Values estimated by a neural network for real and hypothetical materials:

BaSrLa2Ir in P4/mmm
functional: ML-r²SCAN
plasmonic FOM (−Re ε/Im ε) at 633 nm: 0.13

Na₇CrCu₂ClO₈ in Pc, #7
functional: ML-r²SCAN+rVV10
predicted bandgap volume deformation potential α_V: 0.31 eV

Y₂Cu₇Ga₃ in P2/m, #10
functional: ML-r²SCAN
interband part of Im ε(ω) at a photon energy of 2 eV: 8.2

Ag2MgMn2O6 in R-3
functional: ML-r²SCAN+U
phonon free energy at 100 K: 64.7 meV per atom

LiZrCo₂Pd₄ in P4/nmm, #129
functional: ML-r²SCAN
magnetisation μ_0M: 0.308 T

Nb3Sb on α-Ga2O3(0001)
functional: ML-r²SCAN with HSE06 band edges
remark: this method failed a lab check
p-type Schottky barrier height: 4.27 eV

MgPdF₆ in Fm3̄m, #225, temperature: 300 K
functional: ML-r²SCAN
κ_lat (grain size 100 nm): 6.0 W/m-K

HfNiPdIn in P2, #3
functional: ML-r²SCAN
ρ × λ (worst axis): 18.6 ×10⁻¹⁶ Ω m²

RbGdU2O8 in C2/c
functional: ML-HSE06
refractive index (RI): 2.05

Sr3Nd2Zn2Co4Ge2 in C2/m
functional: ML-r²SCAN
interband part of Im ε(ω) at a photon energy of 0.5 eV: 45.0

CuOS in Pmn21
functional: ML-r²SCAN
interband part of Im ε(ω) at a photon energy of 1.25 eV: 7.5

Ba₃Ce₃HfSb₄P₃ in R3, #146
functional: ML-r²SCAN
ρ × λ (worst axis): 266 ×10⁻¹⁶ Ω m²

F-43m BeTe(110) on P4132 Mo3Al2C(100)
functional: ML-r²SCAN+rVV10
shortest interfacial contact distance: 1.86 Å

K3CaHP2O8 in Pm
functional: ML-r²SCAN shifted to the HSE06 gap
n_c(589 nm): 1.57

HoMnTeO₆ in P2₁, #4
functional: ML-r²SCAN
phonon free energy at 200 K: 60.6 meV per atom

Y2ZnGa2 in P4/mbm
functional: ML-r²SCAN
average speed of sound: 3.17 km/s